# Approximate values from a learned model for materials that may not exist

Crystal; Space group; Case; Method; Remark; Result
FrGdCuS2Br5; P-42m; -; ML-r2SCAN+rVV10; -; estimated energy band gap 1.7 eV
Hf₈InGa₃Cu₈; Pmm2; -; ML-r2SCAN; -; bulk modulus B 137 GPa
Pd(111)–ML GeSe interface; -; -; ML-r2SCAN+rVV10 with HSE06 band edges; this method failed a lab check; electron injection barrier 0.9 eV
InSnTe3; P-31m; at 300 K; ML-r2SCAN; -; k_L (no isotope scattering) 1.2 W/mK
Ga7AlSb8; F-43m; Sb on Ga's site, in the growth that favours it most; ML-r2SCAN+rVV10 with HSE06 band edges; further charges may be stable; defect formation energy E^f for a mid-gap Fermi level 1.5 eV
Zn₃InN₃; I4/mmm; -; ML-HSE06; -; estimated energy band gap 0.2 eV
CsBa6Zr7O21; R-3; (11-20) surface; ML-r2SCAN; -; WF 4.8 eV
AgCrGeSe₃; Cmcm; -; ML-r2SCAN; -; r2SCAN-calculated ε_inf 14
NiSi₂(111)–ML WSSe (S side down) interface; -; -; ML-r2SCAN+rVV10 with HSE06 band edges; this method failed a lab check; electron injection barrier 0.5 eV
Pt solute in Ti at 550 K; -; -; ML-r2SCAN; -; grain boundary segregation free energy -0.4 eV
SbBr₂N₂O₂F₁₂; C2; -; ML-r2SCAN+rVV10; -; bulk modulus B 18 GPa
a-Si₂₅Al₈.₈Mg₁.₄O₆₄.₇; -; -; ML-r2SCAN with HSE06's shift; "a learned potential made the glass; this method failed a lab check"; estimated E_Tauc 6.7 eV
a-W–Al–O–N (23.5 at.% W, 3.5 at.% Al, 67.1 at.% O and 5.8 at.% N); -; -; ML-r2SCAN with HSE06's shift; "a learned potential made the glass; this method failed a lab check"; estimated E_Tauc 3.8 eV
NaTa₀.₂₅Sb₀.₇₅O₃/AgNbO₃, pseudomorphic on SrSnO₃(001); -; -; an ML model of a dielectric-dependent hybrid+SOC; this method failed a lab check; valence-band offset (NaTa₀.₂₅Sb₀.₇₅O₃ minus AgNbO₃) -1.2 eV
SrZrSN₂(001) surface; P1̄; -; ML-r2SCAN; -; ionisation energy 3.9 eV
C2/c Y2MoO6(100) on P4/nmm SnO(001); -; -; ML-r2SCAN+rVV10 with HSE06 band edges; -; valence-band offset (Y₂MoO₆ minus SnO) -2.5 eV
NaMnHgGeS₆; P2₁/c; -; ML-r2SCAN+U; -; formation enthalpy -0.6 eV/atom
YbBiBr₆(213̄1) surface; R3; -; ML-r2SCAN+rVV10; -; surface energy 0.2 J/m^2
Re₂P/ZnTe(001) interface; -; -; ML-r2SCAN; -; specific interfacial energy 1.6 J/m^2
K₃SbO₄; R3c; -; ML-r2SCAN+rVV10; without LO-TO splitting; highest optical phonon frequency at Γ 739 cm-1
β-(Al₀.₇₅Ga₀.₂₅)₂O₃/β-(Al₀.₆₂₅Ga₀.₃₇₅)₂O₃, pseudomorphic on β-Al₀.₇₅In₀.₂₅GaO₃(010); -; -; an ML model of a dielectric-dependent hybrid+SOC; this method failed a lab check; conduction-band offset (β-Al₁.₂₅Ga₀.₇₅O₃ minus β-Al₁.₅Ga₀.₅O₃) -0.2 eV
Ca₃WO₆; R3̄; F(O) defect; ML-HSE06; further charges may be stable; (+/0) donor level above the valence band 3.9 eV
ThOS; P4/nmm; -; ML-r2SCAN; -; electronic dielectric constant 6.6
Cu(001) on BaWO4(101) (scheelite structure); -; -; ML-r2SCAN+rVV10 with HSE06 band edges; -; electron injection barrier 2.4 eV
a-Si–Sr–La–O–N (30.4 at.% Si, 3.8 at.% Sr, 3.4 at.% La, 48.1 at.% O and 14.4 at.% N); -; -; ML-r2SCAN+rVV10; a learned potential made the glass; formation energy -2.6 eV/atom
SrAl4O7; Pnma; (100) surface, from the bulk band edges; ML-r2SCAN; -; ionisation energy 6.3 eV
monoclinic HfSe₃(001)/tetragonal Pr₂O₂Te(101) heterojunction; -; -; ML-r2SCAN+rVV10 with HSE06 band edges; 4f levels left out; valence-band offset (HfSe₃ minus Pr₂O₂Te) -0.6 eV
Hf(0001) on TiN(001) (rock salt structure); -; -; ML-r2SCAN+rVV10; this method failed a lab check; ideal work of separation (W_sep) 3.0 J/m^2
NaLa₂H₄Se₄Br₃; P2/c; -; ML-r2SCAN; -; hole effective mass m_h* 1.8 mₑ
Cs₅Nd₄Si₄O₁₆F; I4̄; -; ML-r2SCAN; -; electronic dielectric constant 3.2
a-SiSeS (atomic ratio Si:Se:S = 26:27:47); -; -; ML-r2SCAN+D3; a learned potential made the glass; estimated band gap E_g excluding band-tail states 2.6 eV
2L-Sr₂FeO₃I; -; -; ML-r2SCAN+rVV10; this method failed a lab check; interfacial work of separation 0.29 J/m^2